All values below are estimates from a machine-learned model of what the named method would give, not calculations or measurements. Some random noise has been added.

Result for an interface between PdTe and Si(111) containing F at an interstitial site (remark: an idealized interface), estimated r²SCAN level, segregation energy per atom (most stable interface position minus a position inside the semiconductor): -0.7 eV.
In the case of a complex of a sulfur-site vacancy and an interstitial iron atom (V$_{\mathrm{S}}$–Fe$_{\mathrm{i}}$) in zincblende ZnS, the binding energy (energy cost of separating the pair) for neutral defects from estimated HSE is 2.47 eV.
Turning to interstitial Al next to interstitial Zn in diamond cubic Si (Fd-3m), the estimated HSE complex binding energy (> 0 is attractive) for neutral pair from neutral constituents amounts to 0.8 eV.
Entry for the CaSi (CrB type)/Si(110) interface with interstitial Cl (remark: an idealized interface): estimated r²SCAN segregation energy (best interface site versus semiconductor bulk, negative values favour pile-up) = about -2.2 eV.
We consider Si-site Ga next to Si-site C in zinc blende SiGe (alloy in an ordered configuration), for which the estimated HSE binding energy (positive if they attract) (between neutral defects) is 0.27 eV.
In this work, the interfacial dopant segregation energy for a single Ag interstitial in the interfacial region of Hf₂Au (relaxed from COD 1510176)/Si(110) (remark: an idealized interface) at the estimated r²SCAN level is -2.5 eV.
At the estimated HSE level, the E$_{bind}$ for neutral defects (energy cost of separating the pair) for the (Au$_{Ge}$–Cd$_{Ge}$) defect complex in zinc-blende SiGe (ordered mixed crystal) is 0.77 eV.
The estimated HSE prediction for the interstitial detachment energy (cost of moving the added interstitial far from the cluster, all species neutral) of one Ag atom in an interstitial position trapped by a vacancy with three Sb on neighbouring lattice sites in diamond cubic Si (Fd-3m) is about 2.71 eV.
For a system consisting of a complex of platinum on a lattice site and vanadium on a lattice site in Si-I, the estimated HSE binding energy (positive if they attract) (between neutral defects) is 1.92 eV.
In estimated HSE, the complex binding energy for neutral pair from neutral constituents (energy released on pairing) associated with a complex of N incorporated on the O sublattice and a missing Hf atom in monoclinic HfO2 (P2_1/c) is 2.2 eV.
Density functional theory with estimated r²SCAN+rVV10 puts the impurity-modified work of separation for the La(001)/A-type sesquioxide-type La₂O₃(0001) interface after the addition of O at a dose of 7.5e14 cm^-2 (remark: this method failed a lab check: a work of adhesion's change between two substrates) at 1.5 J m-2.
Turning to silver at an interstitial site paired with nickel at an interstitial site in antiferrodistortive TiSrO3, the estimated HSE binding energy (positive if they attract) (between neutral defects) amounts to 0.4 eV.
Q: What is the estimated r²SCAN separation energy per unit area (after relaxation, impurity kept on the side that minimizes the energy) for the Ni(001)/delafossite-type PtCoO₂(011̄2) interface with 13.8 atoms/nm² of C (remark: not checked against measurements)? A: about 0.9 J m-2.
When interstitial Ta in the interfacial region of Pd₂Ge/Si(111) (remark: an idealized interface) is treated with estimated r²SCAN, the interfacial segregation energy (energy at the preferred interface site, taking the semiconductor interior as zero) is -1.6 eV.
As for the ($\mathrm{Te_{O}}$ + $\mathrm{Cl_{i}}$) complex in tetragonal stannous oxide, the binding energy (positive if they attract) (between neutral defects) with estimated HSE comes out at 0.09 eV.
Entry for the vacancy-W pair (VZn–WZn) in InGaZnO₄ (P2/m, ordered alloy): estimated HSE complex binding energy (neutral pair from neutral constituents, positive if bound) = 4.7 eV.
The estimated r²SCAN+rVV10 prediction for the relaxed work of adhesion of an interface holding an amount of Cl equivalent to 0.12 ML between Mo(110) and TaN-terminated ε-Fe2N-type Ta₂N(112̄1) (remark: this method has passed no lab check, and failed one on pairs that react) is about 2.80 J m-2.
